BaS (Fm3̄m), neutral barium vacancy, Ba-rich by ML-r²SCAN+rVV10 -> energy of formation 7.97 eV
amorphous As25Sb28Ga17Te30 by an ML model of a learned potential -> mass density 5.57 g/cm³